Values estimated by a neural network for materials that may not exist (not simulated directly)

When B in Rh at 650 K is calculated with ML-r2SCAN meta-GGA, the intergranular segregation free energy is -1.2 eV.
When W dissolved in Al at 450 K is calculated with ML-r2SCAN meta-GGA, the intergranular segregation free energy is -0.4 eV.
When Al dissolved in Pd at 700 K is calculated with ML-r2SCAN meta-GGA, the intergranular segregation free energy is -0.2 eV.
We ran ML-r2SCAN meta-GGA on Sc dissolved in Al at 650 K and found that its intergranular segregation free energy is -0.4 eV.